Rough figures, taken from calculations and perturbed at random

Formula; Space group; System; Method; Transition level ε(2+/+) measured from the VBM [eV]
monoclinic hafnium dioxide; P2_1/c, #14; (Cu_i–N_O) defect complex; approximate DFT-HSE06; 1.82